Output of a DFT surrogate for materials that may not exist (not first-principles results).

Compound  Space group  System  Theory  Remark  Result
Na2HoFe2Se3S2  Cmcm  -  ML-DFT (r2SCAN)  -  electron band mass 5.7 m0
AgZn₄Sc₃Rb₃BSe₁₂  #14  -  ML-r²SCAN+rVV10  -  shear elastic modulus 18.6 GPa
a-La₁₉.₇In₁₂.₄Ge₆.₆O₆₁.₃  -  -  ML-r²SCAN+rVV10  a learned potential made the glass  energy of formation ΔEf -2.79 eV/atom
(010) AlScTeO₅ surface  #55  from the bulk band edges  ML-DFT (r2SCAN)  -  valence band maximum below the vacuum level 6.52 eV
Ru₈Rh₃Ti  #164  -  ML-DFT (r2SCAN)  -  predicted bandgap 0.00 eV
(112̄) CdAg₂SiO₃S surface  #8  -  ML-r²SCAN+rVV10  -  E_surf 0.71 J m⁻²
Tm10AsS11  Pm  (101) surface  ML-DFT-PBEsol  -  E_surf 0.75 J m⁻²
Ga₂InOs  #5  -  ML-hybrid DFT (HSE06)  -  electronic contribution to the dielectric constant 17.7
amorphous W37Ge34S24Zr5 oxide  -  -  ML-r²SCAN+rVV10  a learned potential made the glass  density (d) 4.32 g/cm³
fcc aluminum  -  dilute Sb solute  ML-DFT (r2SCAN)  -  dissolution energy from the elemental solute 1.37 eV
ZnSbCl₇  #4  -  ML-hybrid DFT (HSE06)  -  predicted bandgap 2.76 eV
Th4TiSn4MoN14  P-4  -  ML-hybrid DFT (HSE06)  -  predicted bandgap 2.85 eV
(010) RhRu₇B₁₆ surface  #25  -  ML-DFT (r2SCAN)  -  E_surf 2.49 J m⁻²
K0.5Na0.5TaO3/La0.5Y0.5Al0.5Sc0.5O3 on SrSnO3(001)  -  -  an ML model of a dielectric-dependent hybrid with spin–orbit coupling  this method failed a lab check  conduction band lineup (La₀.₅Y₀.₅Al₀.₅Sc₀.₅O₃ measured from K₀.₅Na₀.₅TaO₃) 2.57 eV
InAsSe4  C2221  -  ML-hybrid DFT (HSE06)  -  predicted bandgap 1.90 eV
CoGaTaMg  #150  -  ML-DFT-PBEsol  -  predicted bandgap 0.00 eV
amorphous B0.8Ca0.2O1.4 on GaP  -  -  ML-r²SCAN with hybrid band edges  a learned potential made the glass; this method failed a lab check  electron injection barrier 3.02 eV
titanium-iron-tantalum metallic glass (49 at.% Ti, 27 at.% Fe and 24 at.% Ta)  -  -  ML-DFT (r2SCAN)  a learned potential made the glass; the modulus is about 15% above a fully relaxed glass's  modulus of elasticity 102 GPa
AlTmSF₅  #111  S_F  ML-r²SCAN with HSE06 band edges  further charges may be stable; 4f levels left out  (0/+) donor level above the valence band 1.17 eV
SrK₂P₄O₁₂  #82  Ce_Sr, in the growth that favours it most  ML-r²SCAN with HSE06 band edges  further charges may be stable  formation energy for EF in the middle of the band gap 0.23 eV
AgMg(110) on La2O3(0001) (A-type sesquioxide structure)  -  -  ML-r²SCAN+rVV10 with HSE06 band edges  -  Schottky barrier Φn 1.61 eV
Fm3̄m CaTe (100) covered by P4₂/mnm MgF₂ (110)  -  -  ML-r²SCAN+rVV10 with HSE06 band edges  -  valence band lineup (MgF₂ measured from CaTe) -6.39 eV
Yb2FeSe4  Fd-3m  -  ML-DFT (r2SCAN)  -  bulk modulus B 57 GPa
NbPd₃/O-terminated diamond (001) interface  -  -  ML-DFT (r2SCAN)  -  interfacial energy σ -1.63 J m⁻²